# ML estimates for known or invented materials (not simulated directly)

We ran ML-PBE0 on CaMgF4 (space group I4/mmm) and found that its ε_∞ is 2.0.
When S_In in YIn3S6 (space group P21/m) is calculated with ML-r2SCAN+rVV10 with HSE06 band edges (remark: further charges may be stable), the (+1/0) CTL above the VBM is 0.9 eV.
When HfTiSn6O16 (space group P-1) is calculated with ML-r2SCAN, the average lattice thermal conductivity κ_L at 300 K without isotope scattering (Boltzmann transport equation, r2SCAN) is 19 W/(m K).
When a film of In (110) (I4/mmm) on Dy2O3 (110) (Ia-3) is calculated with ML-r2SCAN+rVV10 (remark: this method failed a lab check), the work of separation is 0.9 J m-2.
We ran ML-r2SCAN+rVV10 on YScRh2Te2 (space group P-4m2) and found that its bulk modulus K is 117 GPa.
We ran ML-r2SCAN on Ca2SnPF3 (space group P-3m1) and found that its r2SCAN-calculated ε_inf is 6.1.
When In0.25Ga0.75As0.0625Sb0.9375/In0.1875Al0.25Ga0.5625P on InP(001) is calculated with ML-HSE06 + SOC (remark: this method failed a lab check), the valence band offset ΔE_v (positive if lower in the second layer) is 1.1 eV.
When the InAlP (81.25% In)/InGaAs (43.75% In) heterojunction, pseudomorphic on In0.375Al0.625As(001) is calculated with ML-HSE06 + SOC (remark: this method failed a lab check), the valence band offset ΔE_v (positive if lower in the second layer) is -0.6 eV.